| Compound | Method | Remark | Total dielectric constant (electronic + ionic) |
|---|---|---|---|
| amorphous Hf0.57Y0.24Al0.19O1.78 | ML-r2SCAN meta-GGA | a learned potential made the glass | 17 |
| amorphous Hf0.73Ge0.16Zn0.11O1.89 | ML-r2SCAN meta-GGA | a learned potential made the glass | 17 |
| amorphous Si60Ga40 oxide | ML-r2SCAN meta-GGA | a learned potential made the glass | 5.8 |
| amorphous Al0.56B0.23Sr0.21O1.4 | ML-r2SCAN meta-GGA | a learned potential made the glass | 8 |